These calculated values have been blurred a little, so none is exact

[approximate HSE06] monoclinic HfO2, Sn on the Hf site beside a N_O substitution: fixed-charge binding energy (q = -1) = 0.13 eV